A fitted model's guesses for materials that may not exist (not first-principles results):

Task: estimate the ML-r2SCAN result for Ba3PO2N2H in No. 9.
Answer: predicted band gap E_g 3.08 eV